monoclinic B4 O3 Sr1 Ti1 in P2, no. 3, (001) surface
functional: ML-r²SCAN
work function φ: 2.47 eV

Y3Sc6TiFe7Si2 in R3m, (11-23) surface
functional: ML-r²SCAN
work function φ: 3.20 eV

La4TaN5 in I4/m, (120) surface
functional: ML-r²SCAN
work function φ: 2.02 eV

orthorhombic As1 Ir1 Ti1 in Pnma, no. 62, (210) surface
functional: ML-r²SCAN
work function φ: 4.43 eV

RuIr2Sn7 in I4/mmm, (110) surface
functional: ML-r²SCAN
work function φ: 4.39 eV

hexagonal Ca1 Cu3 W2 in P6/mmm, no. 191, (11-21) surface
functional: ML-r2SCAN+rVV10
work function φ: 3.93 eV

orthorhombic Ca1 La3 Ni3 O13 in P212121, no. 19, (111) surface
functional: ML-r²SCAN
work function φ: 5.30 eV

tetragonal Ag1 Ir1 Ti4 in P4/mmm, no. 123, (100) surface
functional: ML-r²SCAN
work function φ: 3.43 eV

V2ReSi in P42/n, (110) surface
functional: ML-r²SCAN
work function φ: 4.28 eV

orthorhombic Hf3 N1 Si1 in Cmcm, no. 63, (112) surface
functional: ML-r²SCAN
work function φ: 3.76 eV

tetragonal Ga2 Pt1 Sr1 Zn1 in I-4m2, no. 119, (116) surface
functional: ML-r²SCAN
work function φ: 3.52 eV

monoclinic Hf2 Os10 Sc5 Ta3 in C2/m, no. 12, (100) surface
functional: ML-r²SCAN
work function φ: 4.39 eV

La3Pd4Si4 in Immm, (114) surface
functional: ML-r²SCAN
work function φ: 3.54 eV

Zr4N in Pm-3m, (310) surface
functional: ML-r²SCAN
work function φ: 3.35 eV

tetragonal N2 Ti1 Zr1 in P-4m2, no. 115, (113) surface
functional: ML-r²SCAN
work function φ: 2.53 eV

Ca2Ag15AsPd5 in Cmmm, (131) surface
functional: ML-r²SCAN
work function φ: 4.18 eV

tetragonal Hf3 P1 in I-4, no. 82, (110) surface
functional: ML-r²SCAN
work function φ: 3.32 eV

rhombohedral Ba1 Zn3 in R-3m, no. 166, (01-18) surface
functional: ML-r²SCAN
work function φ: 2.80 eV

Co10Cu7 in Imm2, (001) surface
functional: ML-r²SCAN
work function φ: 4.60 eV

rhombohedral N43 Ti36 in R3, no. 146, (11-26) surface
functional: ML-GGA-PBEsol
work function φ: 3.85 eV

Ca3LaMn3Cu3Ge5 in Pmm2, (112) surface
functional: ML-r2SCAN+rVV10
work function φ: 3.73 eV

hexagonal Pt1 Sb1 Sr1 in P-6m2, no. 187, (11-22) surface
functional: ML-r²SCAN
work function φ: 3.66 eV

hexagonal Fe1 Si1 Ti1 in P-62m, no. 189, (0001) surface
functional: ML-r²SCAN
work function φ: 3.80 eV

tetragonal Pt1 Zr1 in P4/nmm, no. 129, (101) surface
functional: ML-r²SCAN
work function φ: 3.78 eV